In place of calculations or measurements, all entries below give a machine-learned model's estimate of what the named method would yield. Some random noise has been added.

The ML-HSE06 result for the overall cluster binding energy (all species neutral, positive when more stable than the fully separated parts) of a cluster of one Al and one P substituted next to a vacancy in silicon is 3.3 eV.
For the vanadium-on-Ge substitution and one P atom in place of a host Ge atom side by side in SiGe, ordered as zinc blende (the real alloy is random), we find the ML-HSE06 neutral complex binding energy to be 0.5 eV.
Method: ML-HSE06; property: neutral complex binding energy; structure: vanadium occupying one Al site directly beside B on the La sublattice in rhombohedral LaAlO3; value: 0.0 eV.
This section concerns the Si-on-Zr substitution and Si substituting for O in adjacent positions in the ZrO2 lattice, whose binding energy (drop in energy from two distant neutral defects to one neutral pair) in ML-HSE06 is about 2.0 eV.
For the binding energy (drop in energy from two distant neutral defects to one neutral pair) for the 1NN complex of Ti occupying one Ge site with C at an interstitial site in Ge, the ML-HSE06 value is 2.44 eV.
